A fitted model's guesses for possibly hypothetical materials (not first-principles results):

With ML-r²SCAN, we obtain for the (11-1) surface of Nb4FeCo (P1) a γ_surf of 2.6 J/m^2. With ML-r²SCAN, we obtain for the (101) surface of CdZn2S3 (Cc) a γ_surf of 0.5 J/m^2. Calculations on the (11-2) surface of Gd12Ga4O23 (Pm) with ML-r²SCAN yield a γ_surf of 1.1 J/m^2. With ML-r2SCAN+rVV10, we obtain for the (11-1) face of triclinic C17H13NO5 (P-1, no. 2) a γ_surf of 0.2 J/m^2. Calculations on the (10-1) face of monoclinic BiGaRh2S6 (P2_1/m, no. 11) with ML-r2SCAN+rVV10 yield a γ_surf of 0.7 J/m^2. With ML-r²SCAN, we obtain for the (11-21) surface of Zr4Cr3Mo3Si2 (P-6m2) a γ_surf of 2.3 J/m^2. Calculations on the (10-14) surface of MgSnBiSb (R3m) with ML-r2SCAN+rVV10 yield a γ_surf of 0.5 J/m^2. With ML-r²SCAN, we obtain for the (041) face of orthorhombic Ag3AsF8 (C222, no. 21) a γ_surf of 0.2 J/m^2. Calculations on the (100) face of cubic BaHgTe2 (Pa-3, no. 205) with ML-r2SCAN+rVV10 yield a γ_surf of 0.3 J/m^2. Calculations on the (0001) face of rhombohedral DyAu3O6 (R-3, no. 148) with ML-r²SCAN yield a γ_surf of 0.7 J/m^2. With ML-r²SCAN, we obtain for the (201) face of tetragonal Ti5AgAl4 (P4/mmm, no. 123) a γ_surf of 1.8 J/m^2. With ML-r²SCAN, we obtain for the (010) face of orthorhombic Sc2ZrGe3 (Cmcm, no. 63) a γ_surf of 1.1 J/m^2. With ML-r2SCAN+rVV10, we obtain for the (01-12) surface of MgSn2(BO3)2(CO3)2 (R-3) a γ_surf of 1.0 J/m^2. Calculations on the (001) face of orthorhombic Hf6N5Zn (Immm, no. 71) with ML-r²SCAN yield a γ_surf of 1.7 J/m^2. With ML-r2SCAN+rVV10, we obtain for the (0001) surface of Pb3Ga2Te2S4 (R-3m) a γ_surf of 0.1 J/m^2. Calculations on the (0001) surface of Cs2Zr(PO4)2 (P-3m1) with ML-r²SCAN yield a γ_surf of 0.2 J/m^2. With ML-r²SCAN, we obtain for the (20-1) face of monoclinic ZrCuAu7In (Cm, no. 8) a γ_surf of 1.0 J/m^2. With ML-r²SCAN, we obtain for the (221) face of cubic Sc2RuNi (Fm-3m, no. 225) a γ_surf of 2.0 J/m^2. With ML-r²SCAN, we obtain for the (100) face of tetragonal CdGa2SiTe4 (I-42m, no. 121) a γ_surf of 0.3 J/m^2. With ML-r²SCAN, we obtain for the (100) face of monoclinic La2Ti3O9 (P2_1/m, no. 11) a γ_surf of 1.0 J/m^2. Calculations on the (10-14) surface of Co4ScGe3 (R3) with ML-GGA-PBEsol yield a γ_surf of 1.8 J/m^2. Calculations on the (023) face of orthorhombic KY2AgS4 (Cmcm, no. 63) with ML-r²SCAN yield a γ_surf of 0.6 J/m^2. With ML-r²SCAN, we obtain for the (001) surface of TaMoO (P4/mmm) a γ_surf of 1.2 J/m^2. With ML-r2SCAN+rVV10, we obtain for the (010) surface of Zn3Mg2P4Te (Cmc21) a γ_surf of 0.7 J/m^2.